Estimated by a model fitted to DFT

crystal & system & functional & remark & transition level above valence band (-1/-2) [eV] \\
\hline
ferroelectric orthorhombic HfO2 & Cd on Hf's site next to Li on Hf's site & estimated HSE06 & shallow levels aren't counted & 1.46 \\